Machine-learning estimates, not calculations

Task: estimate the ML-r2SCAN+rVV10 result for the ZrAl₃ (101) (I4/mmm)/WB₂ (0001) (P6₃/mmc) interface.
Answer: ideal work of separation (W_sep) 4.21 J m-2

Q: What does ML-r2SCAN+rVV10 give for the TiGa₃ (112) (I4/mmm)/ZrNi₃ (10-10) (P6₃/mmc) interface?
A: The ideal work of separation (W_sep) is 3.84 J m-2.

Task: estimate the ML-r2SCAN+rVV10 result for the V₃Sn (111) (Pm-3n)/CaMg₂N₂ (0001) (P-3m1) interface (remark: this method failed a lab check: work of separation).
Answer: ideal work of separation (W_sep) 2.53 J m-2

Task: estimate the ML-r2SCAN+rVV10 result for P-3m1 Zr5Te6(11-20) on P21/m TaSe3(001).
Answer: ideal work of separation (W_sep) 1.12 J m-2

Q: What does ML-r2SCAN+rVV10 give for the Mo₂B (211) (I4/mcm)/ZrC (100) (Fm-3m) interface?
A: The ideal work of separation (W_sep) is 3.31 J m-2.

Q: What does ML-r2SCAN+rVV10 give for Pbam Y4C5(110) on Fm-3m CoSi2(111)?
A: The ideal work of separation (W_sep) is 2.61 J m-2.

Q: What does ML-r2SCAN+rVV10 give for R-3m Bi(0001) on P-3m1 AgScSe2(10-12) (remark: this method failed a lab check: work of separation)?
A: The ideal work of separation (W_sep) is 0.44 J m-2.

Task: estimate the ML-r2SCAN+rVV10 result for the MnPt (101) (P4/mmm)/Ir (110) (Fm-3m) interface.
Answer: ideal work of separation (W_sep) 4.5 J m-2

Q: What does ML-r2SCAN+rVV10 give for Pm-3m LaSn3(110) on Pnma Co2Si(100)?
A: The ideal work of separation (W_sep) is 3.09 J m-2.

Q: What does ML-r2SCAN+rVV10 give for the LiPb (10-11) (R-3m)/HfO₂ (010) (Pbca) interface (remark: this method failed a lab check: work of separation)?
A: The ideal work of separation (W_sep) is 1.71 J m-2.

Q: What does ML-r2SCAN+rVV10 give for P-3m1 HfTe2(0001) on R-3 CrI3(0001) (remark: this method failed a lab check: work of separation)?
A: The ideal work of separation (W_sep) is 0.28 J m-2.

Task: estimate the ML-r2SCAN+rVV10 result for the Na₂S (110) (Fm-3m)/CuAlSe₂ (110) (I-42d) interface.
Answer: ideal work of separation (W_sep) 0.77 J m-2

Q: What does ML-r2SCAN+rVV10 give for the In (110) (I4/mmm)/Mg (10-11) (P6₃/mmc) interface?
A: The ideal work of separation (W_sep) is 1.27 J m-2.

Q: What does ML-r2SCAN+rVV10 give for the KCl (100) (Fm-3m)/LiAlGe (110) (F-43m) interface?
A: The ideal work of separation (W_sep) is 0.28 J m-2.

Q: What does ML-r2SCAN+rVV10 give for BaO-ended cubic perovskite-structured BaTiO₃ (001) covered by Mg (0001) (remark: this method failed a lab check: a work of adhesion's change between two substrates)?
A: The separation work is 0.43 J m-2.

Q: What does ML-r2SCAN+rVV10 give for the CaCd₂Sb₂ (0001) (P-3m1)/LiI (111) (Fm-3m) interface?
A: The ideal work of separation (W_sep) is 0.4 J m-2.

Q: What does ML-r2SCAN+rVV10 give for Ama2 Sr2SnS4(100) on P4/nmm BaZrN2(001)?
A: The ideal work of separation (W_sep) is 0.74 J m-2.

Q: What does ML-r2SCAN+rVV10 give for the K (111) (Im-3m)/AgScSe₂ (0001) (P-3m1) interface (remark: this method failed a lab check: work of separation)?
A: The ideal work of separation (W_sep) is 1.21 J m-2.

Q: What does ML-r2SCAN+rVV10 give for the MgV₂O₆ (001) (C2/m)/GaSe (0001) (P-6m2) interface?
A: The ideal work of separation (W_sep) is 0.25 J m-2.

Q: What does ML-r2SCAN+rVV10 give for the MgTa₂O₆ (100) (P4₂/mnm)/RbLaSe₂ (10-14) (R-3m) interface?
A: The ideal work of separation (W_sep) is 0.75 J m-2.

Task: estimate the ML-r2SCAN+rVV10 result for the Nb₂GaC (0001) (P6₃/mmc)/VB₂ (10-11) (P6/mmm) interface.
Answer: ideal work of separation (W_sep) 5.01 J m-2

Q: What does ML-r2SCAN+rVV10 give for the LaFeO₃ (100) (Pnma)/CaZrO₃ (100) (Pnma) interface?
A: The ideal work of separation (W_sep) is 2.98 J m-2.

Q: What does ML-r2SCAN+rVV10 give for tungsten carbide-structured MoC (10−11) covered by Pd (111) (remark: this method has passed no lab check, and failed one on pairs that react)?
A: The separation work is 4.09 J m-2.

Q: What does ML-r2SCAN+rVV10 give for the BaTiO₃ (110) (P4mm)/AgGaSe₂ (110) (I-42d) interface?
A: The ideal work of separation (W_sep) is 1.02 J m-2.

Task: estimate the ML-r2SCAN+rVV10 result for the PtSb (10-10) (P6₃/mmc)/Zn (0001) (P6₃/mmc) interface.
Answer: ideal work of separation (W_sep) 1.19 J m-2

Q: What does ML-r2SCAN+rVV10 give for the Sr₂NBr (10-11) (R-3m)/NaCl (100) (Fm-3m) interface?
A: The ideal work of separation (W_sep) is 0.36 J m-2.

Task: estimate the ML-r2SCAN+rVV10 result for the Cr₃C₂ (001) (Pnma)/Gd₃BiO₃ (100) (C2/m) interface (remark: this method failed a lab check: work of separation).
Answer: ideal work of separation (W_sep) 2.59 J m-2

Task: estimate the ML-r2SCAN+rVV10 result for the MgAu (111) (Pm-3m)/In (110) (I4/mmm) interface.
Answer: ideal work of separation (W_sep) 1.58 J m-2

Q: What does ML-r2SCAN+rVV10 give for F-43m GaSb(100) on I-4 ZnIn2Te4(001)?
A: The ideal work of separation (W_sep) is 0.83 J m-2.

Q: What does ML-r2SCAN+rVV10 give for I4/m Nb5Se4(100) on C2/m TaAs2(20-1)?
A: The ideal work of separation (W_sep) is 0.7 J m-2.

Q: What does ML-r2SCAN+rVV10 give for the LaSn₃ (100) (Pm-3m)/MoP (10-10) (P-6m2) interface?
A: The ideal work of separation (W_sep) is 2.03 J m-2.

Q: What does ML-r2SCAN+rVV10 give for the TaB₂ (10-12) (P6/mmm)/CaAl₄O₇ (11-1) (C2/c) interface (remark: this method failed a lab check: work of separation)?
A: The ideal work of separation (W_sep) is 1.91 J m-2.